Machine-learning estimates, not calculations

| Formula | Functional | Remark | Interfacial work of separation [J m⁻²] |
|---|---|---|---|
| PtAl(111) grown on In(101) | ML-r2SCAN+rVV10 | - | 2.4 |
| ZrH2(101) grown on tetragonal YSi2(001) | ML-r2SCAN+rVV10 | - | 2.1 |
| Nb3Pt(110) grown on cubic CdS(110) | ML-r2SCAN+rVV10 | this method failed a lab check: work of separation | 2.5 |
| SrF2(110) grown on HfS3(001) | ML-r2SCAN+rVV10 | - | 0.3 |